Estimates, from a fitted model

For each compound: ML-estimated formation enthalpy [eV/at.]; ML-estimated melting point [K]; ML-estimated mean atomic volume [Å³]; ML-estimated thermal conductivity [W m⁻¹ K⁻¹]
sodium silver selenide (NaAgSe) | -0.68 1153 21.8 0.78
ScMg2 intermetallic | -0.10 1175 23.2 23.6
beryllium magnesium antimonide (Be0.9603Mg0.0097Sb2) | -0.04 1007 25.0 9.4
MgRb3AlSeO7 | -2.21 1256 15.62 1.29
thallium oxide (TlO2) | -0.57 1145 13.23 6.0
MgFeSiS4F | -1.41 1262 19.20 1.77
ordered Cs0.5K0.5Br | -2.07 908 40.1 1.22
CsI3Zn | -1.21 704 42.7 0.410